Approximate values from a learned model for possibly hypothetical materials (not calculations)

Calculations on SrMgOsH4 (P213, #198) with ML-r2SCAN meta-GGA yield a formation energy per atom including spin-orbit coupling of -0.40 eV per atom. With ML-r2SCAN meta-GGA, we obtain for FeSb3Pt6Au6 (R3m, #160) a formation energy per atom including spin-orbit coupling of -0.09 eV per atom.